# Learned estimates of DFT results for known or invented materials (not calculations)

ML-HSE06 run on DyAg₃Se₃ (space group R3̄, no. 148) finished: electronic permittivity = 7.7